Surrogate-model predictions for real and hypothetical materials

[ML-DFT-r2SCAN] FeCo3Ni2 [P-62m]: shear modulus = 89 GPa
[ML-DFT-r2SCAN] FeSnS [P21/c]: shear modulus = 52 GPa
[ML-r2SCAN+rVV10] MgBe2Se3 [Cc]: shear modulus = 35.0 GPa
[ML-r2SCAN+rVV10] Ag2CdZn [C2/m]: shear modulus = 26.8 GPa
[ML-DFT-r2SCAN] Zr12V6Co11Ni2Ru3 [P63/m]: shear modulus = 68 GPa
[ML-DFT-r2SCAN] LuPO4·2H2O [P21/c]: shear modulus = 37.0 GPa
[ML-DFT-r2SCAN] Ti2Ga2Fe4CuIrRh2 [R3]: shear modulus = 70 GPa
[ML-DFT-r2SCAN] YScTeS2 [P4212]: shear modulus = 26.6 GPa
[ML-DFT-r2SCAN] Ba4MgGd3Y4O15 [Pm]: shear modulus = 60 GPa
[ML-DFT-r2SCAN] SrTaVO6 [P3]: shear modulus = 43.7 GPa
[ML-DFT-r2SCAN] W2RhAl2 [I4/mmm]: shear modulus = 122 GPa
[ML-DFT-r2SCAN] BaNa9La2Si9 [C2/m]: shear modulus = 23.3 GPa